* Ca4Hf6Bi2Se3S16 (space group P-1, No. 2), neutral V_Se defect, selenium chemical potential at its upper limit: ML-r2SCAN+rVV10 defect formation energy 2.95 eV
* Ba6RuO8 (space group Fm-3m), neutral O vacancy, O-rich: ML-r²SCAN defect formation energy 4.53 eV
* C3H5N3O2 (space group Pna21, No. 33), neutral V_N defect, nitrogen chemical potential at its upper limit: ML-r2SCAN+rVV10 defect formation energy 2.01 eV
* Dy2Co3Si5 (space group Ibam, No. 72), neutral V_Dy defect, dysprosium chemical potential at its upper limit: ML-r²SCAN defect formation energy 4.50 eV
* TaRh13Pd2Al4 (space group P4/m), neutral Al vacancy, Al-rich: ML-r²SCAN defect formation energy 3.97 eV
* copper aluminum oxide (space group R-3m, No. 166), neutral V_O defect, oxygen chemical potential at its upper limit: ML-r2SCANh defect formation energy 6.13 eV
* LiMo3N4 (space group Pbcm, No. 57), neutral V_N defect, nitrogen chemical potential at its upper limit: ML-r²SCAN defect formation energy 1.55 eV
* SrAgSCl (space group R-3m, No. 166), neutral V_Cl defect, chlorine chemical potential at its upper limit: ML-r2SCAN+rVV10 defect formation energy 4.24 eV
* BaMgSi (space group Pnma), neutral Ba vacancy, Ba-rich: ML-r²SCAN defect formation energy 2.27 eV
* ordered ZrSn1.5Si0.5 (space group Cmcm, No. 63), neutral V_Sn defect, tin chemical potential at its upper limit: ML-r²SCAN defect formation energy 0.86 eV
* manganese metasilicate (space group P-1, No. 2), neutral V_O defect, oxygen chemical potential at its upper limit: ML-r2SCAN+U defect formation energy 5.59 eV
* orthorhombic gadolinium scandate, neutral V_Gd defect, gadolinium chemical potential at its upper limit: ML-r²SCAN defect formation energy 13.14 eV
* Lu30Ge15Te10Se3S2 (space group C2/m, No. 12), neutral V_Se defect, selenium chemical potential at its upper limit: ML-r²SCAN defect formation energy 4.83 eV
* Ga5TiO4 (space group P63/mmc, No. 194), neutral V_Ti defect, titanium chemical potential at its upper limit: ML-r²SCAN defect formation energy 5.04 eV
* Ag2HgGeS4 (space group I-4), neutral S vacancy, S-rich: ML-r²SCAN defect formation energy 1.55 eV
* Ba2ZnGeO (space group P21/m), neutral O vacancy, O-rich: ML-r²SCAN defect formation energy 5.46 eV